Calculated results with some random noise added

Formula, Symmetry, Case, Theory, Remark, Result
baddeleyite-type HfO2, -, vacancy–C complex (VO–CO), approximate DFT-HSE06, C_O–v_O(+8) may not be converged; C_O–v_O(+6) may not be converged, E(+6/+8) - E_VBM 0.51 eV
α-quartz SiO2, P3221, Mg–C complex (MgSi–CO), approximate DFT-HSE06, the host may rearrange around Mg_Si(0), pairing energy (energy released on pairing) for neutral pair from neutral constituents 5.34 eV